Output of a DFT surrogate:

Crystal  Functional  Remark  Modulus of elasticity [GPa]
amorphous Ta76Si16La8 oxide  ML-r2SCAN+rVV10  a learned potential made the glass  83
glassy B21.3Hf9.9Y6.8O62  ML-r2SCAN+rVV10  a learned potential made the glass  89